Machine-learning estimates for known or invented materials (not first-principles results).

Cr2Se4O11 (space group P21/c), (11-2) surface, from the bulk band edges
functional: ML-r2SCAN+U
ionization energy: 6.83 eV

O21S6Sb2 (space group P-1, #2), (001)-oriented surface, from the bulk band edges
functional: ML-HSE06
ionization energy: 9.88 eV

Au3CsSe2 (space group P-3m1, #164), (0001)-oriented surface, from the bulk band edges
functional: ML-HSE06
ionization energy: 4.23 eV

BaZnS2 (space group Cmcm), (010) surface, from the bulk band edges
functional: ML-HSE06
ionization energy: 6.07 eV

tristrontium tungstate (space group R-3, #148), (0001)-oriented surface, from the bulk band edges
functional: ML-r²SCAN
ionization energy: 3.97 eV

CaAl2P2Te (space group R3m), (01-15) surface, from the bulk band edges
functional: ML-HSE06
ionization energy: 4.65 eV

Ba3MgO8Si2 (space group P-3m1, #164), (10-11)-oriented surface, from the bulk band edges
functional: ML-r²SCAN
ionization energy: 4.43 eV

thorium nitride bromide (space group R-3m, #166), (0001)-oriented surface, from the bulk band edges
functional: ML-HSE06
ionization energy: 6.51 eV

Ag2F2O6Se2Sn (space group Cmce, #64), (131)-oriented surface, from the bulk band edges
functional: ML-r²SCAN
ionization energy: 6.22 eV

magnesium metavanadate (space group C2/m, #12), (010)-oriented surface, from the bulk band edges
functional: ML-HSE06
ionization energy: 8.48 eV

Ag2MgSSe3Si (space group Cm, #8), (010)-oriented surface, from the bulk band edges
functional: ML-r2SCAN+rVV10
ionization energy: 5.84 eV

Al2Ga2O7Sr (space group R32, #155), (01-12)-oriented surface, from the bulk band edges
functional: ML-HSE06
ionization energy: 7.87 eV

AlK6Li3Sb4 (space group P6_3/mmc, #194), (10-12)-oriented surface, from the bulk band edges
functional: ML-r2SCAN+rVV10
ionization energy: 2.90 eV

C2MnO6Sr (space group P-31c, #163), (10-12)-oriented surface, from the bulk band edges
functional: ML-r²SCAN
ionization energy: 5.40 eV

AmAlO3 (space group Pnma), (112) surface, from the bulk band edges
functional: ML-r²SCAN
ionization energy: 5.06 eV

Sr5Hf2N6 (space group C2/c), (010) surface, from the bulk band edges
functional: ML-r²SCAN
ionization energy: 2.32 eV

SrSbSe2H (space group P-1), (011) surface, from the bulk band edges
functional: ML-r2SCAN+rVV10
ionization energy: 5.01 eV

ClMoO4Sc (space group C2/m, #12), (010)-oriented surface, from the bulk band edges
functional: ML-HSE06
ionization energy: 9.10 eV

AlBe2LiS5Zn (space group Cmc2_1, #36), (310)-oriented surface, from the bulk band edges
functional: ML-HSE06
ionization energy: 6.98 eV

Fe2O9Sc4 (space group P-3c1, #165), (0001)-oriented surface, from the bulk band edges
functional: ML-r2SCAN+U
ionization energy: 5.15 eV

Ba2SnHfO6 (space group Fm-3m), (110) surface, from the bulk band edges
functional: ML-r2SCAN+U
ionization energy: 6.66 eV

Ge2MgO5 (space group Cmcm, #63), (021)-oriented surface, from the bulk band edges
functional: ML-r²SCAN
ionization energy: 7.56 eV

BiK2O5U (space group Cmcm, #63), (110)-oriented surface, from the bulk band edges
functional: ML-r2SCAN+U
ionization energy: 3.81 eV

O2SeTeZr2 (space group P4/nmm, #129), (001)-oriented surface, from the bulk band edges
functional: ML-HSE06
ionization energy: 5.79 eV